| Crystal | Symmetry | Theory | Remark | Result |
|---|---|---|---|---|
| monoclinic gallium zirconium telluride GaZr2Te4 | C2/m | ML-r²SCAN+rVV10 | probably metallic, and in good metals electrons carry most of the heat | minimum lattice thermal conductivity 0.407 W/m·K |
| rhombohedral Ba2SiBi8 | R-3c | ML-r²SCAN+rVV10 | - | VLT (10 nm film) 19.9 % |
| HfV3I9 | P2 | ML-r²SCAN+U | - | average volume per atom 36.8 Å³ per atom |
| Cs4I3Br | Cmmm | ML-HSE06 | - | estimated E_g (direct) 4.94 eV |
| Ca3O2(SO4) | P31 | ML-r2SCAN | - | E 74 GPa |
| AlGaN2(110) [wurtzite (10-10)] grown on AgYTe2(001), lattice match 2 | - | ML-r²SCAN+rVV10 with HSE06 band edges | - | conduction band offset ΔE_c (positive if lower in the substrate) 1.17 eV |
| BaSrCa5Sc5Se | Fmmm | ML-r2SCAN | - | R(633 nm) 56.8 % |
| triclinic C24H24Cl6Co2N4O8 | P-1 | ML-r²SCAN+rVV10 | - | ΔE to next VB (same spin) 0.038 eV |